At the ML-DFT-r2SCAN level, Y3MgPd4 (space group I4/mmm) shows an average imaginary part of the interband relative permittivity (800–2500 nm) of 23.7. According to ML-r2SCAN+U+rVV10, the (0001) surface of RbNaUCl6 (space group P-31c) has a predicted band gap energy at the crystal face of 1.49 eV. At the ML-r2SCAN+rVV10 shifted to the HSE06 gap level, SrCa2S3 (space group P-3m1) shows a long-wavelength Δn of 0.0028. According to ML-r2SCAN shifted to the HSE06 gap + spin-orbit coupling, BiZnF5 (space group C2/c) has an ideal solar conversion efficiency of a 0.5 micron thick PV cell without phonon-assisted absorption of 0.0 %.